Estimated by a model fitted to DFT

Task: estimate the ML-estimated r2SCAN result for vacancy-mediated Cr_Si (V_Si partner) carrying total charge +1 in 4H-SiC.
Answer: migration enthalpy 5.36 eV

Q: What does ML-r2SCAN give for Cl(N) diffusing via V(N) [+3] in GaN (wurtzite)?
A: The diffusion barrier is 4.02 eV.

Q: What does surrogate r2SCAN give for the +2 state of Ag interstitial in MoS2 (bulk 2H)?
A: The migration barrier is 0.65 eV.

Q: What does surrogate HSE06 give for interstitial H diffusion in ZnTe in F-43m (zinc-blende, charge -1)?
A: The migration energy is 0.93 eV.

Q: What does estimated r2SCAN give for the Cu_Ru–V_Ru complex in hcp Ru?
A: The kinetic barrier to long-range diffusion is 2.07 eV.

Task: estimate the ML-estimated HSE06 result for Bi migration by the interstitial mechanism in LaAlO3 in R-3c (rhombohedral, charge -1).
Answer: migration barrier 0.97 eV

Q: What does ML-predicted r2SCAN give for Ge(i) carrying total charge +2 in zinc-blende BAs?
A: The migration barrier is 2 eV.

Q: What does surrogate r2SCAN give for Al migration by the interstitial mechanism in HfO2 in Pca21 (polar orthorhombic, charge -1)?
A: The hopping barrier for long-range diffusion is 1.53 eV.

Q: What does ML-predicted HSE06 give for Pd migration by the interstitial mechanism in Al2O3 in R-3c (corundum, charge +1)?
A: The hopping barrier for long-range diffusion is 1.93 eV.

Task: estimate the surrogate r2SCAN result for the +2 state of substitutional C on the O sublattice diffusing with a O vacancy in SnO (tetragonal).
Answer: energy barrier for diffusion (excluding formation) 1.35 eV

Q: What does ML-r2SCAN give for the Ta interstitial with charge +3 in ZnSe (zinc-blende)?
A: The energy barrier for diffusion (excluding formation) is 1.35 eV.

Task: estimate the ML-predicted r2SCAN result for Cd-site W with an adjacent Cd vacancy in the -2 charge state in zinc-blende CdTe.
Answer: long-range migration barrier 1.58 eV

Q: What does ML-r2SCAN give for the +3 state of Y interstitial in Si3N4 (β-phase)?
A: The diffusion barrier is 0.32 eV.

Q: What does ML-predicted r2SCAN give for the +1 state of Zr atom at an interstitial site in GaSb (zinc-blende)?
A: The rate-limiting migration barrier is 1.58 eV.

Q: What does ML-r2SCAN give for interstitial Mo in charge state +2 in germanium?
A: The diffusion barrier is 1.04 eV.

Q: What does surrogate r2SCAN give for vacancy-assisted Ni on Ga sites (with V_Ga), q = -3 in β-Ga2O3?
A: The migration barrier is 1.97 eV.

Q: What does ML-estimated r2SCAN give for Ni(i) with charge 0 in SiGe, ordered as zinc blende (the real alloy is random)?
A: The migration energy is 0.48 eV.

Q: What does surrogate HSE06 give for migration of interstitial Pt in BN in F-43m (zinc-blende, charge +2)?
A: The migration barrier is 1.98 eV.

Q: What does estimated r2SCAN give for Al(i) with charge +1 in ZrSiO4 in I41/amd (zircon-type)?
A: The hopping barrier for long-range diffusion is 1.24 eV.

Q: What does ML-estimated r2SCAN give for Se_i [-2] in bixbyite Sc2O3?
A: The migration energy is 1.84 eV.

Task: estimate the ML-r2SCAN result for interstitial vanadium diffusion in fluorite-type CaF2 in Fm-3m (+2 charge state).
Answer: migration barrier 2.4 eV

Q: What does surrogate r2SCAN give for mobile interstitial Sb carrying total charge +5 in ZrO2 (tetragonal)?
A: The kinetic barrier to long-range diffusion is 2.85 eV.

Task: estimate the estimated r2SCAN result for the +2 state of Ru on interstitial sites in LiTaO3 (rhombohedral).
Answer: migration barrier 2.36 eV

Task: estimate the surrogate r2SCAN result for Ta_int [+3] in La2O3 in P-3m1 (hexagonal).
Answer: long-range migration barrier 1.92 eV

Task: estimate the estimated r2SCAN result for the 0 state of Ru in interstitial configuration in rhombohedral YOF.
Answer: migration energy 1.62 eV